Mn₂ZnAg₆Pt₃ (I4̄2d)
functional: ML-r2SCAN meta-GGA
ωp,max: 4.91 eV

La₃Ag₉Zn₂ (Immm)
functional: ML-r2SCAN meta-GGA
ωp,max: 4.02 eV

CsSrIr₂C₂ (P2/m)
functional: ML-r2SCAN meta-GGA
ωp,max: 4.98 eV

UNTe (I4/mmm)
functional: ML-r2SCAN meta-GGA
ωp,max: 1.92 eV

Ca₆Fe₃Ni₃Ge₄ (P4/mmm)
functional: ML-r2SCAN meta-GGA
ωp,max: 2.27 eV

Mg₂Ni₁₂P₇ (P6̄)
functional: ML-r2SCAN meta-GGA
ωp,max: 3.41 eV

WPt₉Zn₂ (P4/mmm)
functional: ML-r2SCAN meta-GGA
ωp,max: 3.80 eV

Nb₁₀Nd₆C (P3̄1m)
functional: ML-r2SCAN meta-GGA
ωp,max: 2.74 eV